Values estimated by a neural network for known or invented materials (not simulated directly):

Task: estimate the ML-r2SCAN and r2SCAN+rVV10 result for ThYK5Cl12 (No. 8).
Answer: optical anisotropy Δn 0.01

Q: What does ML-HSE06, on the structure from r2SCAN+U, of the electrons alone, at long wavelengths give for MoV3O6 (No. 146)?
A: The optical anisotropy Δn is 0.08.

Task: estimate the ML-r2SCAN meta-GGA result for BaMgO2 (Cmcm).
Answer: optical anisotropy Δn 0.03

Task: estimate the ML-HSE06 hybrid DFT result for scheelite-type silver perrhenate.
Answer: optical anisotropy Δn 0.02

Q: What does ML-PBEsol+U give for ScLa4I7 (No. 12)?
A: The optical anisotropy Δn is 0.64.

Q: What does ML-HSE06 hybrid DFT give for Th(AsO4)Br (C2/m)?
A: The optical anisotropy Δn is 0.13.

Task: estimate the ML-r2SCAN meta-GGA result for InIrB2O6 (No. 4).
Answer: optical anisotropy Δn 0.13

Q: What does ML-r2SCAN meta-GGA give for HfO4C (No. 61)?
A: The optical anisotropy Δn is 0.11.